# Properties predicted by machine learning for real and hypothetical materials (not first-principles results)

Compound	Space group	Functional	Remark	Result
TiCd16Ge15As8P24	P1	ML-r²SCANh	-	E_f -0.19 eV per atom
Si3N4(10-10) (P31c)/PdGa(110) (P213) junction	-	ML-r²SCAN+rVV10	this method failed a lab check	interfacial work of separation 2.27 J/m²